{"compound": "BSe (boron monoselenide)", "space_group": "No. 164", "system": "(0001) facet", "method": "ML-r2SCAN", "IP [eV]": 5.4}